Neural-network predictions for materials that may not exist:

ML-HSE06 run on NaInTe2O8 (#15) finished: estimated SOC-corrected minimum direct gap = 3.12 eV
ML-r2SCAN+rVV10 run on PInSn2S5 (#36) finished: estimated SOC-corrected minimum direct gap = 1.40 eV
ML-r2SCAN run on CsPN2 (#15) finished: estimated SOC-corrected minimum direct gap = 4.02 eV
ML-HSE06 run on Na3BaMg2Sb2As (#38) finished: estimated SOC-corrected minimum direct gap = 1.28 eV
ML-GW (G0W0@r2SCAN) run on Ca9AlGa2As3P6 (#69) finished: estimated SOC-corrected minimum direct gap = 1.50 eV
ML-r2SCAN run on Cs2TlSbF6 (#225) finished: estimated SOC-corrected minimum direct gap = 2.40 eV
ML-HSE06 run on bismuth tin selenide (Bi2Sn2Se5) (#164) finished: estimated SOC-corrected minimum direct gap = 0.10 eV
ML-HSE06 run on Cs-Ca-U-Bi compound Cs2CaUBi2 (#115) finished: estimated SOC-corrected minimum direct gap = 0.85 eV